Estimates, from a fitted model

# ML-estimated energy gap [eV]; ML-estimated bulk modulus [GPa]; ML-estimated room-temperature thermal conductivity [W/(cm K)]; ML-estimated melting point [kelvin]
PSI, 2.31 13.2 0.0205 509
In0.09Ga0.91NO0.05, 2.93 186 0.227 2029
Sm2PbNiS6, 0.89 70 0.0090 1424
Zn3Si2Ag2Se4S4, 2.75 58 0.0067 1163
Cr2SnSb4Se10 (P4_2/mbc), 0.69 37.7 0.0073 957
CoI1.2Cl0.8O6, 3.75 27.9 0.0148 627
Ag3SBr0.78I0.22, 1.07 44.5 0.00241 887
Be3Sb1.6Se0.4, 1.13 72 0.108 1440
GdAgTe2Cl12, 2.97 17.3 0.00478 566
TlAgS2, 1.31 45.5 0.0106 885
Sr3Cu2In2Se2O5, 2.01 84 0.0218 1659
Ba2GdReO6, 0.99 145 0.0272 2225
BaLa2Si3O10, 6.65 92 0.0184 1818
Al0.135Ga0.3358B0.0292In0.5P (F-43m), 2.00 80 0.063 1305
SmPdSb, 0.22 91 0.0199 1730
Hg4TeBr6 (Imm2), 2.62 16.9 0.00323 592